Output of a DFT surrogate

| Crystal | Space group | Theory | ω_p,max [eV] |
|---|---|---|---|
| Sc4GeN2Bi | P-6m2, hexagonal | ML-r²SCAN | 5.59 |
| VW2B2 | P4/mbm | ML-r²SCAN | 5.16 |
| La3ZnSi2 | Cmcm, orthorhombic | ML-r²SCAN | 2.42 |
| Ca2CuCr | R3m | ML-r2SCAN+rVV10 | 3.34 |
| Y2AlAg4Ir3Pd10 | R-3m, rhombohedral | ML-r²SCAN | 3.82 |
| W4Zn11Ge | Pmmm | ML-r²SCAN | 4.12 |
| Y3CuN | Cmcm | ML-r²SCAN | 2.71 |
| Y4PTeS2 | P2/m, monoclinic | ML-r²SCAN | 4.21 |